Rough figures, taken from calculations and perturbed at random

With approximate HSE06 hybrid DFT, we obtain for C on N's site next to In on Ga's site in wurtzite GaN in P63mc (remark: the host may rearrange around C_N(+3)) a binding energy for C_N^{+3} + In_Ga^{0} ⇌ (C_N-In_Ga)^{+3} (positive means attraction) of 0.41 eV.
Calculations on Cl incorporated on the O sublattice complexed with Y incorporated on the Al sublattice (Cl_O–Y_Al) in corundum (Al2O3) with approximate HSE06 hybrid DFT yield a binding energy for neutral defects (positive means attraction) of 0.67 eV.
Calculations on Sb migration by the interstitial mechanism in In2O3 in Ia-3 (bixbyite, charge +5) with approximate r2SCAN meta-GGA (remark: In r2SCAN a form with the displaced host atom further from the guest, or the host further rearranged, lies up to 1.4 eV below the lowest compact form) yield a barrier to long-range migration in three dimensions of 2.21 eV.
With approximate HSE06 hybrid DFT, we obtain for As incorporated on the Si sublattice complexed with an O self-interstitial (As_Si–O_i) in alpha-quartz SiO2 a binding energy for Fermi level in the middle of the gap (positive means attraction) of 2.38 eV.
Calculations on Be on C's site next to Ge on C's site in C in Fd-3m with approximate HSE06 hybrid DFT (remark: at or just beyond a band edge in HSE06) yield a (0/+1) CTL above the VBM of -0.24 eV.
With approximate HSE06 hybrid DFT, we obtain for Ge on Si's site next to O on C's site in 4H-SiC in P63mc a (0/+1) CTL above the VBM of 2.68 eV.
Calculations on Nb incorporated on the W sublattice complexed with P incorporated on the Se sublattice (Nb_W–P_Se) in 2H-WSe2 with approximate HSE06 hybrid DFT yield a (−1/0) CTL above the VBM of 0.48 eV.
With approximate HSE06 hybrid DFT, we obtain for Mg incorporated on the Hf sublattice complexed with Ti incorporated on the Hf sublattice (Mg_Hf–Ti_Hf) in monoclinic HfO2 in P2_1/c, #14 a (−3/−2) CTL above the VBM of 4.71 eV.
With approximate HSE06 hybrid DFT, we obtain for Zn incorporated on the Ga sublattice complexed with an O monovacancy (Zn_Ga–V_O) in β-Ga2O3 a binding energy for neutral defects (positive means attraction) of 2.26 eV.
With approximate HSE06 hybrid DFT, we obtain for Y incorporated on the Zr sublattice complexed with an O monovacancy (Y_Zr–V_O) in HfZrO4 in Pc, #7 (modeled as an ordered alloy) a (0/+1) CTL above the VBM of 3.77 eV.
Calculations on Al migration by the interstitial mechanism in YF3 in Pnma (orthorhombic, charge +1) with approximate r2SCAN meta-GGA yield an E_mig along [0 1 0] of 0.98 eV.
Calculations on Zn incorporated on the Cu sublattice complexed with an O monovacancy (Zn_Cu–V_O) in cuprite Cu2O with approximate HSE06 hybrid DFT yield a (0/+1) CTL above the VBM of 1.63 eV.
Calculations on an oxygen divacancy (V_O–V_O) in cubic Sc2O3 in Ia-3, #206 with approximate HSE06 hybrid DFT yield a (0/+1) CTL above the VBM of 4.92 eV.
Calculations on a vacancy of O next to interstitial H in hexagonal La2O3 in P-3m1 with approximate HSE06 hybrid DFT yield a binding energy for V_O^{+2} + H_i^{+1} ⇌ (V_O-H_i)^{+3} (positive means attraction) of -0.6 eV.
With approximate HSE06 hybrid DFT, we obtain for interstitial Li (Li_i) diffusion in MgO (q=+1) a barrier to long-range migration in three dimensions of 0.85 eV.
Calculations on B incorporated on the Al sublattice complexed with Hf incorporated on the Al sublattice (B_Al–Hf_Al) in AlN with approximate HSE06 hybrid DFT yield a binding energy for B_Al^{+1} + Hf_Al^{+1} ⇌ (B_Al-Hf_Al)^{+2} (positive means attraction) of -0.29 eV.
With approximate HSE06 hybrid DFT, we obtain for B incorporated on the Ge sublattice complexed with O in an interstitial position (B_Ge–O_i) in zinc-blende SiGe (modeled as an ordered alloy) a binding energy for neutral defects (positive means attraction) of 0.77 eV.
Calculations on interstitial Pd (Pd_i) diffusion in Y2O3 in Ia-3, #206 (bixbyite, q=+2, unpaired electrons: 2) with approximate r2SCAN meta-GGA (remark: If the spin changes on the way, to 0 unpaired electrons, the barrier in r2SCAN could be as low as 1.27 eV; If the spin changes on the way, to 0 unpaired electrons, the barrier in HSE06 could be as low as 1.28 eV) yield a barrier to long-range migration in three dimensions of 1.33 eV.
With approximate HSE06 hybrid DFT, we obtain for migration of the Si_B–V_B pair in BN in F-43m, #216 (zinc-blende, q=-2) a barrier to long-range migration in three dimensions of 3.86 eV.
With approximate HSE06 hybrid DFT, we obtain for N on a lattice site complexed with Pt on a lattice site (N_Si–Pt_Si) in Si a binding energy for neutral defects (positive means attraction) of 1.51 eV.
Calculations on C incorporated on the Si sublattice complexed with H in an interstitial position (C_Si–H_i) in beta-Si3N4 with approximate HSE06 hybrid DFT yield a (−3/−1) CTL above the VBM of 4 eV.
With approximate HSE06 hybrid DFT, we obtain for Hf incorporated on the Zr sublattice complexed with N incorporated on the O sublattice (Hf_Zr–N_O) in monoclinic ZrO2 in P2_1/c, #14 a binding energy for Hf_Zr^{0} + N_O^{+2} ⇌ (Hf_Zr-N_O)^{+2} (positive means attraction) of -0.23 eV.
Calculations on Al incorporated on the Ga sublattice complexed with N incorporated on the O sublattice (Al_Ga–N_O) in InGaZnO4 in P2/m, #10 (modeled as an ordered alloy) with approximate HSE06 hybrid DFT yield a (−1/0) CTL above the VBM of 2.68 eV.
Calculations on Be on Ga's site next to a vacancy of Ga in zinc-blende GaAs in F-43m with approximate HSE06 hybrid DFT (remark: Be_Ga–v_Ga can rearrange into a lower defect) yield a (−4/−3) CTL above the VBM of 0.88 eV.